Estimated by a model fitted to DFT

D03-ordered Fe$_3$Al (100)/α-Ta (110)
functional: ML-predicted r²SCAN+rVV10
work of separation (WoS): 4.3 J m⁻²

cubic PdCu$_3$ (100)/tetragonal TiGa$_3$ (001)
functional: ML-predicted r²SCAN+rVV10
work of separation (WoS): 4 J m⁻²